| Compound | Functional | Interfacial energy σ [J m-2] |
|---|---|---|
| Cr₃Si deposited on CdZnTe₂ (001) | ML-r2SCAN | 2.07 |
| Co on β-Ga2O3(010) | ML-r2SCAN | 2.77 |
| CuGa₂ deposited on β-Ga₂O₃ (-201) | ML-r2SCAN | 0.98 |
| V on Ge(111) | ML-r2SCAN | 0.20 |
| PtCoO₂ deposited on BAs (110) | ML-r2SCAN | -1.36 |
| PtGe deposited on c-BN (110) | ML-r2SCAN | 3.85 |
| Gd deposited on AlGaN₂ (0001) | ML-r2SCAN | -2.02 |
| PdPb₂ deposited on Ge (110) | ML-r2SCAN | 0.59 |
| VPd3 on AlSb(001) | ML-r2SCAN | -0.46 |
| LuB₂ deposited on F-terminated diamond (001) | ML-r2SCAN | -2.42 |
| TiIr deposited on InAlAs₂ (001) | ML-r2SCAN | 0.78 |
| V₂Ga₅ deposited on AlN (0001) | ML-r2SCAN | 1.95 |
| TaS2 on diamond(001) | ML-r2SCAN | 3.88 |
| Nb₃Te deposited on c-BN (110) | ML-r2SCAN | 3.30 |
| Cr deposited on AlAs (001) | ML-r2SCAN | 1.88 |
| MgCu2 on Ga2AsSb(110) | ML-r2SCAN | 0.50 |